Surrogate-model predictions

CsF(110) [Fm-3m]/GeO2(10-11) [P3_121]
functional: ML-r2SCAN+rVV10
work of separation per unit area: 0.4 J/m2

Cmce CoGe2(111) on F-43m AlAs(110)
functional: ML-r2SCAN+rVV10
remark: this method failed a lab check: work of separation
work of separation per unit area: 1.2 J/m2

Co2MnAl(110) [Fm-3m]/ScPt(110) [Pm-3m]
functional: ML-r2SCAN+rVV10
work of separation per unit area: 3.3 J/m2

CuAu(101)/C-terminated antiperovskite-type Ti3AlC(111) stack
functional: ML-r2SCAN+rVV10
remark: this method has passed no lab check, and failed one on pairs that react
interface separation energy: 3 J/m2

LaB6(111) [Pm-3m]/Ta2C(01-11) [P-3m1]
functional: ML-r2SCAN+rVV10
work of separation per unit area: 2.4 J/m2

Pr(0001) [P6_3/mmc]/MoO2(100) [P2_1/c]
functional: ML-r2SCAN+rVV10
work of separation per unit area: 2.8 J/m2

MoGe2(001) [Pnma]/Nb3B2(100) [P4/mbm]
functional: ML-r2SCAN+rVV10
work of separation per unit area: 6.3 J/m2

AlP(110) [F-43m]/K2SiF6(110) [Fm-3m]
functional: ML-r2SCAN+rVV10
work of separation per unit area: 0.5 J/m2

Pmmn Cu3Al(001) on Pnma NiSi(001)
functional: ML-r2SCAN+rVV10
work of separation per unit area: 2.9 J/m2

I4/mmm WSi2(101) on Pm-3m NdCd(111)
functional: ML-r2SCAN+rVV10
work of separation per unit area: 2.7 J/m2

Ba3As2O8(01-15) [R-3m]/SrMg2Bi2(10-11) [P-3m1]
functional: ML-r2SCAN+rVV10
work of separation per unit area: 0.8 J/m2

Ag3PO4(100) [P-43n]/SrHfO3(101) [Pnma]
functional: ML-r2SCAN+rVV10
work of separation per unit area: 1.6 J/m2

Sb2Te3(0001) [R-3m]/Y3TaO7(110) [C222_1]
functional: ML-r2SCAN+rVV10
work of separation per unit area: 0.4 J/m2

Pd7Se4(010) [P2_12_12]/Nb5N6(10-10) [P6_3/mcm]
functional: ML-r2SCAN+rVV10
work of separation per unit area: 2.9 J/m2

P4/nmm TaMoN(001) on P213 PdGa(100)
functional: ML-r2SCAN+rVV10
work of separation per unit area: 1.7 J/m2

I41/a SrZnF4(001) on Fm-3m LiF(100)
functional: ML-r2SCAN+rVV10
work of separation per unit area: 0.6 J/m2

Cmce Ba2PdF6(100) on Im-3 IrAs3(100)
functional: ML-r2SCAN+rVV10
work of separation per unit area: 0.5 J/m2

I41/amd Sn(101) on P-3m1 AgScSe2(0001)
functional: ML-r2SCAN+rVV10
remark: this method failed a lab check: work of separation
work of separation per unit area: 1.1 J/m2

TiGa3(112) [I4/mmm]/Ru5Si3(010) [Pbam]
functional: ML-r2SCAN+rVV10
work of separation per unit area: 3.6 J/m2

CaAl4O7(100) [C2/c]/Pb2O3(10-1) [P2_1/c]
functional: ML-r2SCAN+rVV10
work of separation per unit area: 1.4 J/m2

P21/m Ta2Se3(10-1) on C2/m HgCdO2(100)
functional: ML-r2SCAN+rVV10
remark: this method failed a lab check: work of separation
work of separation per unit area: 0.7 J/m2

PtSe2(0001) [P-3m1]/Nb3Te(111) [Pm-3n]
functional: ML-r2SCAN+rVV10
work of separation per unit area: 2.3 J/m2

Ag(110) [Fm-3m]/Co2FeAl(111) [Fm-3m]
functional: ML-r2SCAN+rVV10
work of separation per unit area: 2.7 J/m2

ZrRu(100) [Pm-3m]/Mo2N(001) [I4_1/amd]
functional: ML-r2SCAN+rVV10
work of separation per unit area: 3.9 J/m2

P-3m1 Ag2F(01-11) on P4/mmm CoPt(001)
functional: ML-r2SCAN+rVV10
work of separation per unit area: 2 J/m2

Tm(10-11) [P6_3/mmc]/FeRh(111) [Pm-3m]
functional: ML-r2SCAN+rVV10
work of separation per unit area: 3.8 J/m2

WC(11-20) [P-6m2]/YB6(111) [Pm-3m]
functional: ML-r2SCAN+rVV10
work of separation per unit area: 3.5 J/m2

TiSi2(010) [Cmcm]/Mo5Si3(110) [I4/mcm]
functional: ML-r2SCAN+rVV10
work of separation per unit area: 4 J/m2

Pm-3m FeNi3(111) on P42/nmc ZrO2(001)
functional: ML-r2SCAN+rVV10
remark: this method failed a lab check: work of separation
work of separation per unit area: 1.7 J/m2

Cu3Au(111)/Zr-terminated 211 MAX-type Zr2SnC(0001) stack
functional: ML-r2SCAN+rVV10
remark: this method has passed no lab check, and failed one on pairs that react
interface separation energy: 3.8 J/m2

NiGe(101) [Pnma]/HfRu(110) [Pm-3m]
functional: ML-r2SCAN+rVV10
work of separation per unit area: 3.7 J/m2

P21/m ZrTe3(10-1) on R-3m SrCN2(01-12)
functional: ML-r2SCAN+rVV10
remark: this method failed a lab check: work of separation
work of separation per unit area: 0.5 J/m2